# Learned estimates of DFT results for known or invented materials

With ML-HSE06 hybrid DFT, we obtain for Hf7SnO15 (space group P21, monoclinic) an ε∞ of 4.49. With ML-HSE06 hybrid DFT, we obtain for Se8I3Br21Cl7F (space group P-1, triclinic) an ε∞ of 5.01. With ML-r2SCANh, we obtain for Ba2TiNb2WO12 (space group P3) an ε∞ of 3.81. With ML-r2SCAN+rVV10 and HSE06, we obtain for Rb2Mn3S4 (space group Ibam, orthorhombic) an ε∞ of 4.21. Calculations on Pb2MoO5 (space group C2/m) with ML-HSE06 hybrid DFT yield an ε∞ of 4.15. Calculations on RaCoRuO6 (space group P312, trigonal) with ML-HSE06 hybrid DFT yield an ε∞ of 6.89. With ML-HSE06, on the structure from r2SCANh, we obtain for SrCaLu2O5 (space group Pbam, orthorhombic) an ion-clamped dielectric constant from the HSE06 hybrid functional of 3.64. With ML-HSE06 hybrid DFT, we obtain for V4Mo2Se13 (space group P1, triclinic) an ε∞ of 12.9. Calculations on Ce(HIrO2)3 (space group R3m, rhombohedral) with ML-HSE06 hybrid DFT yield an ε∞ of 7.32. With ML-HSE06, on the structure from r2SCAN+U, we obtain for Zn2FeSbO6 (space group R3) an ε∞ of 4.50. With ML-r2SCAN meta-GGA, we obtain for Cs3Y3ZrS8 (space group P-1) a r2SCAN electronic dielectric constant of 4.76. Calculations on C13H16N4O2 (space group P-1, triclinic) with ML-HSE06 hybrid DFT yield an ε∞ of 2.85. Calculations on Sr4Mg3Si2Te2O17 (space group P63mc) with ML-r2SCAN meta-GGA yield a r2SCAN electronic dielectric constant of 3.11. With ML-r2SCAN meta-GGA, we obtain for C26H27NO4 (space group P1, triclinic) an ε∞ of 2.74. Calculations on Cs4SnTe4 (space group P-421c) with ML-r2SCAN meta-GGA yield a r2SCAN electronic dielectric constant of 4.31. Calculations on LiGaTi2O6 (space group R3) with ML-r2SCANh yield an ε∞ of 4.75. Calculations on Ca2GaO2N (space group Cmc21) with ML-r2SCANh yield an ε∞ of 3.78. Calculations on NiS2O7 (space group P-1, triclinic) with ML-r2SCAN meta-GGA yield an ε∞ of 2.68. With ML-HSE06 hybrid DFT, we obtain for Y2O2(P4O4) (space group C2/m) an ε∞ of 4.11. With ML-r2SCAN meta-GGA, we obtain for GePb13Se18 (space group Cc, monoclinic) a r2SCAN electronic dielectric constant of 12.7. Calculations on ZrPbSn2O6 (space group R3, rhombohedral) with ML-r2SCAN meta-GGA yield a r2SCAN electronic dielectric constant of 4.95. Calculations on UAg4AsS7 (space group I-42m) with ML-r2SCAN meta-GGA yield a r2SCAN electronic dielectric constant of 8.6. Calculations on Ra4Ba2Hf5TiO18 (space group C2/m, monoclinic) with ML-r2SCAN meta-GGA yield a r2SCAN electronic dielectric constant of 4.68. With ML-r2SCAN+U and HSE06, we obtain for Ra7Mn(BO3)6 (space group R-3, rhombohedral) an ε∞ of 3.36. Calculations on VCu2Ni2WO9 (space group P-1) with ML-HSE06 hybrid DFT yield an ε∞ of 5.70. Calculations on K2CeSb2S6 (space group R-3m, rhombohedral) with ML-HSE06, on the structure from r2SCAN+rVV10 yield an ion-clamped dielectric constant from the HSE06 hybrid functional of 7.13. Calculations on Bi2MoO6 (space group P42/mnm, tetragonal) with ML-HSE06, on the structure from r2SCAN+U yield an ion-clamped dielectric constant from the HSE06 hybrid functional of 7.27. With ML-HSE06 hybrid DFT, we obtain for Li2BO2F (space group Cmcm, orthorhombic) an ε∞ of 2.15. Calculations on K2Lu2CoSnS7 (space group P-1, triclinic) with ML-r2SCAN and PBEsol+U yield an ε∞ of 5.70. With ML-r2SCAN and HSE06, we obtain for Sr6MnO8 (space group Fm-3m, cubic) an ε∞ of 3.52. With ML-HSEsol, we obtain for AgAuBr2 (space group C2/m) an ε∞ of 4.45. Calculations on Na6Np3Cu6Ge2S14 (space group C2/c, monoclinic) with ML-HSE06 hybrid DFT yield an ε∞ of 6.40.